Machine-learning estimates, not calculations

compound & method & remark & result \\
\hline
CuAl(10-1) (C2/m) on a ScPt3(111) (Pm-3m) substrate & estimated r2SCAN+rVV10 & - & work per unit area to separate the interface into two free surfaces 3.6 J/m2 \\
TiSi2(010) (Fddd) on a Ti3Al(10-10) (P6_3/mmc) substrate & estimated r2SCAN+rVV10 & - & work per unit area to separate the interface into two free surfaces 3.8 J/m2 \\
Fm-3m YSb(100) on Pa-3 ZnSe2(110) & estimated r2SCAN+rVV10 & this method failed a lab check: work of separation & work per unit area to separate the interface into two free surfaces 0.9 J/m2 \\
NiSb(10-11) (P6_3/mmc) on a Sc5Si3(10-10) (P6_3/mcm) substrate & estimated r2SCAN+rVV10 & - & work per unit area to separate the interface into two free surfaces 3.2 J/m2 \\
Ti(0001)/Ca-terminated orthorhombic perovskite-structured CaTiO3(010) interface & estimated r2SCAN+rVV10 & this method failed a lab check: a work of adhesion's change between two substrates & reversible work per unit area to separate the interface into two free surfaces 1.9 J/m2 \\
P4/nmm AgLaOS(102) on P4/nmm CaHI(001) & estimated r2SCAN+rVV10 & - & work per unit area to separate the interface into two free surfaces 0.4 J/m2 \\
HfH2(101) (I4/mmm) on a HfSi2(001) (Cmcm) substrate & estimated r2SCAN+rVV10 & - & work per unit area to separate the interface into two free surfaces 2.4 J/m2 \\
Mo(110) (Im-3m) on a SrZn2P2(0001) (P-3m1) substrate & estimated r2SCAN+rVV10 & this method failed a lab check: work of separation & work per unit area to separate the interface into two free surfaces 2.5 J/m2 \\